# Approximate values from a learned model for known or invented materials (not first-principles results)

When the Ta(111)/1L GeS junction is calculated with ML-r2SCAN+rVV10 with HSE06 band edges (remark: this method failed a lab check), the E_c − E_F at the interface is 1.3 eV.
We ran ML-r2SCAN+rVV10 with HSE06 band edges on the Ti3C2Cl2/1L SnSe2 junction (remark: this method failed a lab check) and found that its E_c − E_F at the interface is 0.2 eV.
We ran ML-r2SCAN+rVV10 with HSE06 band edges on the Ti3C2Cl2/1L MoSSe (S side down) junction (remark: this method failed a lab check) and found that its E_c − E_F at the interface is 0.3 eV.
When the TiC(100)/1L BiOBr junction is calculated with ML-r2SCAN+rVV10 with HSE06 band edges (remark: this method failed a lab check), the E_c − E_F at the interface is -0.2 eV.
When the Au(111)/1L α-In2Se3 (octahedral In down) junction is calculated with ML-r2SCAN+rVV10 with HSE06 band edges (remark: this method failed a lab check), the E_c − E_F at the interface is -0.4 eV.
We ran ML-r2SCAN+rVV10 with HSE06 band edges on the Ag(111)/1L PdS2 junction (remark: this method failed a lab check) and found that its E_c − E_F at the interface is 0.4 eV.
When the Ag(111)/1L WSi2N4 junction is calculated with ML-r2SCAN+rVV10 with HSE06 band edges (remark: this method failed a lab check), the E_c − E_F at the interface is 0.7 eV.
We ran ML-r2SCAN+rVV10 with HSE06 band edges on the CuZn(110)/1L GeSe junction (remark: this method failed a lab check) and found that its E_c − E_F at the interface is 1.0 eV.